Estimates from a network trained on simulations for real and hypothetical materials:

[ML-r2SCAN+rVV10 shifted to the HSE06 gap] Cd2Hg2MgTe5 (I-4m2, no. 119): Δn(589 nm) = 0.051
[ML-r2SCAN+U] NaCaVO3 (P3m1): energy advantage of parallel spin alignment over the best alternative arrangement = -20 meV per magnetic atom
[ML-HSE06 with spin–orbit coupling] interface of InxAl1−xN (x = 0.3125) with In0.125Al0.625Ga0.25N on a (0001) GaN substrate: predicted band gap Eg of In0.3125Al0.6875N = 2.92 eV
[ML-DFT-r2SCAN] Zn3Mg13La9B10 (Pmc21, no. 26): abs. cross section per particle volume (small sphere in water, 400–700 nm) = 19.0 μm²/μm³
[ML-r2SCAN+rVV10] Bi7Y5LiAs (I4/mmm, no. 139): optical reflectivity R at 450 nm = 47.1 %
[ML-DFT-r2SCAN] CuAgF3 (P63/mmc, no. 194): largest local moment = 0.69 Bohr magnetons
[ML-DFT-r2SCAN] FeYGeC (Pmc21, no. 26): absolute value of the spin polarization at EF = 0.1 %
[ML-DFT-r2SCAN] Ir13CoSc3Ba24 (I4/mmm, no. 139): N(EF) = 0.467 per eV per atom
[ML-r2SCAN+rVV10] Hg4Zn2Mg2Se9S (I-42m, no. 121): predicted minimum vertical gap between the valence and conduction bands = 0.57 eV
[ML-DFT-r2SCAN] PbSnMn4O2 (C2/m, no. 12): total magnetic moment per atom = 0.001 μ_B/atom
[ML-r2SCAN+rVV10 shifted to the HSE06 gap] H23C14N9O6 (P21/m, no. 11): Δn(589 nm) = 0.39
[ML-r2SCAN with spin–orbit coupling] C3H4BLi2Br3 (P-1, no. 2): spin-splitting energy ΔE (CB) = 0.0 meV
[ML-r2SCAN+rVV10 and r2SCAN] ZnAg2SiTe3S (Cm, no. 8): largest longitudinal piezoelectric modulus d = 4.8 pC/N
[ML-r2SCAN+rVV10 and r2SCAN] K2Se3 (Cmc21, no. 36): absolute hydrostatic piezoelectric constant dh = 8.33 pC/N
[ML-r2SCAN+rVV10] hexagonal Zn(0001) on tetragonal Zr2Ni(101), fit 4: CPD = 0.67 eV
[ML-r2SCAN+rVV10 shifted to the HSE06 gap] ZnCs4As2 (R-3m, no. 166): zero-frequency electronic birefringence Δn(0) = 0.39
[ML-DFT-r2SCAN] BeBaO2 (Fmmm, no. 69), for T = 300 K: lattice thermal diffusivity (D_lat) = 1.66 mm²/s
[ML-DFT-r2SCAN] Rh6Sc5Mo (R-3m, no. 166): minimum plasma frequency = 3.23 eV
[ML-DFT-r2SCAN] GdCrVO6 (Cc): largest local moment = 6.8 Bohr magnetons
[ML-r2SCAN+U and HSE06] Mn8YB7Te8O48 (P1, no. 1): maximum clamped-film piezoelectric constant e31,f = 0.70 C/m2
[ML-r2SCAN, of the electrons alone, at long wavelengths] CuAlSiO4 (R3c): refractive index n = 1.614
[ML-r2SCAN+rVV10] Cs2TaSBr5 (I4mm): hole eff. mass (ab plane) = 2.16 m0
[ML-r2SCAN+rVV10 shifted to the HSE06 gap] ordered MgI0.5Br1.5 (R-3m, no. 166): energy at which direct absorption first reaches 1 per micrometre = 5.32 eV
[ML-DFT-r2SCAN] K2NaHfAlF10 (P-1), (-111) surface: energy of occupied surface states above the valence band maximum = 0.525 eV